Predictions of a model fitted to DFT (not calculations):

When Cs2Cd2BiSb3As2 (P2_12_12_1, no. 19) is calculated with ML-GW (G0W0@r2SCAN), the estimated band gap with spin-orbit coupling is 1.0 eV.